These calculated values have been blurred a little, so none is exact

| compound | system | method | remark | acceptor level (0/-) above E$_{v}$ [eV] |
|---|---|---|---|---|
| wurtzite beryllium oxide | pair made of Be-site Li and a Be-site vacancy (Li$_{Be}$–V$_{Be}$) | approximate HSE06 | Li_Be–v_Be can rearrange into a lower defect | 1.79 |